Estimates for ideal, clean interfaces

Formula; Functional; Remark; Interfacial work of separation [J m-2]
film of Y2C(0001) on CdZnTe2(001) [zincblende (100)]; estimated r2SCAN+rVV10; this method failed a lab check: work of separation; 1.9
film of BaMg2Sb2(0001) on YOF(0001); estimated r2SCAN+rVV10; -; 0.4
film of BaMg2P2(10-11) on BaH2(001); estimated r2SCAN+rVV10; -; 0.7
Zn(0001) on a bismite-structured Bi2O3(010) substrate; estimated r2SCAN+rVV10; this method failed a lab check: a work of adhesion's change between two substrates; 0.5
I4/m Ti4O5(100) on P63/mmc V2GaC(0001); estimated r2SCAN+rVV10; -; 3.3
film of Pd(111) on trigonal La2O3(01-11); estimated r2SCAN+rVV10; this method failed a lab check: work of separation; 1.4
film of Ru2B3(10-10) on Nb3Pt(110); estimated r2SCAN+rVV10; -; 5.2
film of BaPd(111) on Pm(0001); estimated r2SCAN+rVV10; -; 1.7
film of ZnO(0001)A on Bi2O2Se(112); estimated r2SCAN+rVV10; -; 1.5
film of PtIn2(110) on PdSb2(110); estimated r2SCAN+rVV10; -; 1.8
film of Pt5Se4(001) on TlSbTe2(11-20); estimated r2SCAN+rVV10; this method failed a lab check: work of separation; 0.8
P6/mmm YCu5(10-10) on P63/mmc Nb2GaC(0001); estimated r2SCAN+rVV10; -; 3.6
film of Ba2Nb5O9(001) on ZnF2(100); estimated r2SCAN+rVV10; this method failed a lab check: work of separation; 1.2
film of Zr5Ge3(0001) on MgAu(111); estimated r2SCAN+rVV10; -; 3
I4/mmm K2HgO2(001) on Cmc21 HfGeTe4(010); estimated r2SCAN+rVV10; -; 0.2
film of Pd(110) on Nb5Te4(110); estimated r2SCAN+rVV10; -; 2.3